Estimated by a model fitted to DFT

ML-predicted HSE06 hybrid DFT gives a nearest-neighbor Hf_Mo–N_S pair in molybdenite (MoS2) (P63/mmc) a binding energy (positive if they attract) (Fermi level at mid-gap) of -0.05 eV. ML-estimated HSE06 hybrid DFT gives Cl on O's site next to Li on Mg's site in MgO (Fm-3m) a binding energy (positive if they attract) (Fermi level at mid-gap) of 1 eV. ML-HSE06 hybrid DFT predicts that La on Si's site next to P on N's site in beta-Si3N4 (P63/m) has a binding energy (positive if they attract) (between neutral defects) of 1 eV. surrogate HSE06 hybrid DFT predicts that a nearest-neighbor C_O–O_Zr pair in monoclinic ZrO2 (P21/c) has a binding energy (positive if they attract) (C_O(+4) + O_Zr(0) → C_O–O_Zr(+4)) of 4.42 eV. ML-estimated HSE06 hybrid DFT predicts that a nearest-neighbor Sn_Sc–Sc_i pair in bixbyite Sc2O3 has a binding energy (positive if they attract) (Sn_Sc(-1) + Sc_i(+2) → Sn_Sc–Sc_i(+1)) of 1.53 eV. surrogate HSE06 hybrid DFT gives Be on W's site next to Fe on W's site in 2H-WS2 (P63/mmc) a binding energy (positive if they attract) (Be_W(0) + Fe_W(0) → Be_W–Fe_W(0)) of 0.42 eV. ML-predicted HSE06 hybrid DFT predicts that Al on C's site next to Al on C's site in 4H-SiC (P63mc) has a binding energy (positive if they attract) (Fermi level at the valence band's top) of 0.49 eV. ML-predicted HSE06 hybrid DFT predicts that a nearest-neighbor Mo_La–P_La pair in hexagonal La2O3 (P-3m1) has a binding energy (positive if they attract) (Mo_La(+1) + P_La(+2) → Mo_La–P_La(+3)) of 0.54 eV.